Estimates for ideal, clean interfaces

Nb4AlC3 (0001) (P6_3/mmc)/Nb3Pt (100) (Pm-3n) was studied in ML-estimated r2SCAN+rVV10, where its work of separation W_sep equals 4.97 J m⁻².

RuB2 (001) (Pmmn)/Tm2O2S (01-11) (P-3m1) was studied in ML-estimated r2SCAN+rVV10 (remark: this method failed a lab check: work of separation), where its work of separation W_sep equals 1.71 J m⁻².

Mo5Si3 (110) (I4/mcm)/RuGa2 (111) (Fddd) was studied in ML-estimated r2SCAN+rVV10 (remark: this method failed a lab check: work of separation), where its work of separation W_sep equals 3.12 J m⁻².

Within ML-estimated r2SCAN+rVV10, CuAu(101) on YF3(111) (β-YF3 structure) (remark: this method failed a lab check: a work of adhesion's change between two substrates) is found to have a work of separation W_sep of 0.51 J m⁻².

Pm-3m VTc(100) on R-3m TlBiTe2(0001) was studied in ML-estimated r2SCAN+rVV10 (remark: this method failed a lab check: work of separation), where its work of separation W_sep equals 2.16 J m⁻².

ThNi2 (10-10) (P6/mmm)/Nb3Sn (110) (Pm-3n) was studied in ML-estimated r2SCAN+rVV10, where its work of separation W_sep equals 5.23 J m⁻².

Cmcm YGe(001) on Fd-3m ZnCr2O4(100) was studied in ML-estimated r2SCAN+rVV10 (remark: this method failed a lab check: work of separation), where its work of separation W_sep equals 2.47 J m⁻².

P42/mnm TiO2(101) on Pnma SnSe(100) was studied in ML-estimated r2SCAN+rVV10, where its work of separation W_sep equals 0.41 J m⁻².